Note: every value here is a machine-learned estimate of the named method's result; none was calculated or measured. Some random noise has been added.

[ML-predicted DFT-HSE06] The pairing energy (isolated neutral defects minus neutral pair, positive if bound) for one Mo atom adsorbed on the sheet and a single Pt atom replacing W side by side in 1L-WSe2 is 3.3 eV.
Note that the ML-predicted DFT-r2SCAN interfacial segregation energy (energy at the preferred interface site, taking the semiconductor interior as zero) for one Nb atom in an interstitial position located at the Ge(111)/Pt2Ge (Fe2P type) boundary (remark: an idealized interface) is about -2.8 eV.
For Nb on Y's site next to Ta on Y's site in cubic Y2O3 (Ia-3), the ML-predicted DFT-HSE06 binding energy (positive = bound) for neutral defects is -0.7 eV.
What does ML-predicted DFT-HSE06 give for the binding energy of the complex (neutral defects, positive = bound) of the (Bi_{O}–C_{O}) defect complex in bromellite (beryllium oxide)? about 4.4 eV.
Evaluating the vacancy-dopant cluster binding energy (amount by which the neutral cluster lies below all its isolated neutral parts) for a single GeSn2V defect in silicon with ML-predicted DFT-HSE06 gives 2.3 eV.
ML-predicted r2SCAN+rVV10 | a layer of Pt(111) on a substrate of PtCoO2(01-12) with 3.9 atoms of Cl per square nanometre sandwiched between them (remark: this method has passed no lab check, and failed one on pairs that react) | separation energy per unit area (after relaxation, impurity kept on the side that minimizes the energy) | about 1.0 J m-2
The value we adopt for the ML-predicted DFT-r2SCAN minimum segregation energy (interface minus semiconductor interior, at the most favourable site) of As occupying one Si site at the interface that Si(111) forms with NbAu2 (remark: an idealized interface) is about -0.7 eV.
If ML-predicted DFT-HSE06 is used for the S_{Si}–O_{Ge} center in zinc blende SiGe (F-43m, modeled as an ordered alloy), the resulting pair binding energy (positive = bound) for neutral pair from neutral constituents is 1.9 eV.
With the ML-predicted r2SCAN+rVV10 functional, the work of separation for the interface between Au(111) and Re-terminated ReB2(0001) containing 5.9 atoms/nm² of C (remark: this method has passed no lab check, and failed one on pairs that react) works out to 2.4 J m-2.
With the ML-predicted DFT-HSE06 functional, the binding energy (neutral pair from neutral constituents, positive means attraction) for a Mo_i-Na_i pair in Si works out to about 0.50 eV.
Density functional theory with ML-predicted DFT-HSE06 puts the binding energy (isolated defects minus complex) for neutral pair from neutral constituents for Cu on W's site next to interstitial vanadium in 2H-WSe2 (P63/mmc) at 3.82 eV.
If you need the E_bind for neutral pair from neutral constituents (> 0 is attractive) for the S-Pt pair (S_O–Pt_Sr) in antiferrodistortive strontium titanium trioxide, ML-predicted DFT-HSE06 gives 1.3 eV.
Evaluating the pairing energy for neutral pair from neutral constituents (positive if bound) for an O–La defect pair (O_P–La_Ga) in gallium phosphide with ML-predicted DFT-HSE06 gives 2.4 eV.
Property: segregation energy (negative when the best interface site is more stable than a site inside the semiconductor); system: interstitial Hf at the interface of Ge(110) with an overlayer of ZrVSi (remark: an idealized interface); ML-predicted DFT-r2SCAN value: -3.6 eV.
Modelling the Fe(110)/B-terminated TiB2(0001) boundary decorated with 1.4e15 atoms/cm² of H (remark: this method has passed no lab check, and failed one on pairs that react) with ML-predicted r2SCAN+rVV10, one finds that the film-substrate work of separation (including relaxation, with the impurity remaining on the surface where it is more stable) is about 3.74 J m-2.
The value we adopt for the ML-predicted DFT-r2SCAN segregation energy (energy change on moving the dopant from inside the semiconductor to its most stable interface site) of one Co atom in an interstitial position at the HfGe/Ge(110) interface (remark: an idealized interface) is -2.3 eV.
Question: For Ca(111) deposited over an amount of C equivalent to 1 ML on Ti-terminated Ti2AlC(0001) (remark: not checked against measurements), what is the relaxed adhesion energy (work per area to split the interface, minimized over which surface keeps the impurity) in ML-predicted DFT-r2SCAN? Answer: 3.0 J m-2.
